Q: What does ML-r²SCAN+U give for InMo19O59 (P1)?
A: The E_form is -1.84 eV/atom.

Q: What does ML-HSE06 hybrid DFT give for Sn₂Au₆S (Fm3̄m)?
A: The E_form is 0.01 eV/atom.

Task: estimate the ML-r2SCAN meta-GGA result for Ni₂Fe₉Be₂P₂H₂ (Cm).
Answer: E_form -0.14 eV/atom

Q: What does ML-HSE06 hybrid DFT give for ScVO(PO4) (C2/c)?
A: The E_form is -2.91 eV/atom.